| Crystal | Space group | System | Theory | Remark | Result |
|---|---|---|---|---|---|
| junction between AlAs0.3125P0.6875 and GaP, strained to InP (001) | - | - | ML-HSE06 + spin-orbit coupling | this method failed a lab check | conduction band discontinuity ΔEc (positive if higher in GaP) 0.03 eV |
| rhombohedral HfO(N2O4) | R-3m, #166 | - | ML-r2SCAN+rVV10 | - | E_form -1.38 eV/atom |
| monoclinic lanthanum bismuth telluride LaBi3Te6 | P21/m, #11 | lead on the bismuth site | ML-hybrid DFT (HSE06) | further charges may be stable | trap level Et − Ev (-/0) 0.00 eV |
| orthorhombic radium manganese oxide Ra3Mn2O5 | Immm, #71 | - | ML-r2SCAN+U | - | hole effective mass 3.3 mₑ |
| Cd3Te2Se | Imm2 | - | ML-DFT (r2SCAN) | - | modulus of rigidity 14.5 GPa |
| orthorhombic tantalum niobium nitride TaNb3N4 | Cmmm, #65 | - | ML-DFT (r2SCAN) | - | modulus of rigidity 169 GPa |
| cuspidine-type Gd4Al2O9 | - | nitrogen on the oxygen site, in the growth regime where the defect forms most readily | ML-r2SCAN with HSE06 band edges | further charges may be stable | energy of defect formation with the Fermi level at the gap centre 1.67 eV |
| LiUO2(AsO4)·4H2O | P4/n | - | ML-r2SCAN and r2SCAN+rVV10 | - | ε(0) 6.00 |